Zr₂CuZn₂ (space group C2/m)
functional: ML-r2SCAN
resistivity–mean free path product (ρλ): 17.7 ×10⁻¹⁶ Ω m²

RhAsSe (space group Pna2₁)
functional: ML-r²SCAN+rVV10
energy offset between the first and second valence bands: 0.140 eV